{"formula": "CaIrPdSi2", "sg": "I-4m2", "xc": "ML-r²SCAN", "plasma frequency ωp [eV]": 4.4}
{"formula": "Ti2Pd5Sb", "sg": "Pbam", "xc": "ML-r²SCAN", "plasma frequency ωp [eV]": 2.3}
{"formula": "Th2FeSi2Mo", "sg": "Pm", "xc": "ML-r²SCAN", "plasma frequency ωp [eV]": 1.8}
{"formula": "MnNi9Si2", "sg": "P4/mmm", "xc": "ML-r²SCAN", "plasma frequency ωp [eV]": 3.2}
{"formula": "Y3HfNiPd5Pt12", "sg": "Cmmm", "xc": "ML-r²SCAN", "plasma frequency ωp [eV]": 3.7}
{"formula": "La2Ni4FeAl3", "sg": "P-4m2", "xc": "ML-r²SCAN", "plasma frequency ωp [eV]": 2.9}
{"formula": "CaTaCu5Ru5N", "sg": "Pm", "xc": "ML-r²SCAN", "plasma frequency ωp [eV]": 3.3}
{"formula": "CaLa3Zr12Ru8", "sg": "P4/mmm", "xc": "ML-r²SCAN", "plasma frequency ωp [eV]": 2.8}